1. CoAl4B2O10 (P21/c), (010)-oriented surface, from the bulk band edges: ML-HSE06 ionization potential 7.69 eV
2. LaScO3/LaAlxY1−xO3 (x = 0.75) interface (substrate: CaZrO3(001)): an ML model of a dielectric-dependent hybrid + SOC (remark: this method failed a lab check) conduction band offset Ec(LaAl0.75Y0.25O3) − Ec(LaScO3) 0.00 eV
3. crystalline Mo3Mg/a-HfSiO4: ML-r2SCAN (remark: a learned potential made the glass; this method failed a lab check) EWF 4.07 eV
4. Pt19Al17Nb25 (I-4m2), neutral platinum vacancy, at the Pt-rich extreme: ML-r2SCAN formation enthalpy 2.30 eV